# Values estimated by a neural network for real and hypothetical materials (not calculations)

compound	space group	system	theory	remark	result
NiZn5Al3O10	C2/m	-	ML-r2SCAN+U and HSE06	-	static k value 9.8
Mg4Ag3Cu2	C2/m	-	ML-r2SCAN	-	Drude plasma energy ħΩ_p 7.83 eV
ScVSb	Pnma	(101) surface	ML-r2SCAN	-	DFT-r2SCAN CH3 adsorption energy -0.43 eV
Co2MnSi (211)/Bi2GeTe4 (0001)	-	-	ML-r2SCAN+rVV10	this method failed a lab check	ideal work of separation 1.61 J m⁻²
Rh5Mo3	Amm2	Mo/Rh site exchange, charge: 0	ML-r2SCAN	-	site-exchange energy for two neighboring atoms 0.54 eV
amorphous Ni51Si30Ta19 oxide	-	-	ML-r2SCAN with HSE06's shift	a learned potential made the glass; this method failed a lab check	predicted Tauc-plot optical bandgap 4.79 eV
K2RbH2IO6·4H2O	P-1	-	ML-r2SCAN+rVV10	-	me* 0.81 m0
LuB2/Si (110) contact, with N segregated at the interface	-	-	ML-r2SCAN	-	interfacial energy γ 0.53 J m⁻²
GaP0.1875As0.8125/Ga0.75In0.25As heterojunction, strained to InP (001)	-	-	ML-HSE06+SOC	this method failed a lab check	conduction-band offset (second layer minus the first layer) -0.25 eV
monolayer Bi2Se3 on TiSe2	-	-	ML-r2SCAN+rVV10	-	unrelaxed work of separation W_sep 0.25 J m⁻²
Cd5Sc12Ge2Te4S	Pm	-	ML-r2SCAN	-	G 37.4 GPa
La2O2Se (0001)/TiN (100), coincidence cell 2	-	-	ML-r2SCAN+rVV10	this method failed a lab check	ideal work of separation 1.12 J m⁻²